According to ML-HSE06 + SOC, In0.5625Al0.4375As0.1875P0.8125/ZnSe on InP(001) (remark: this method failed a lab check) has an electron barrier from the first layer into the second of -0.22 eV. According to ML-HSE06 + SOC, the In$_{0.1875}$Al$_{0.8125}$P$_{0.4375}$Sb$_{0.5625}$/CdS$_{1-x}$Te$_x$ (x = 0.375) heterojunction, coherently strained to (001)-oriented GaSb (remark: this method failed a lab check) has an electron barrier from the first layer into the second of -0.63 eV.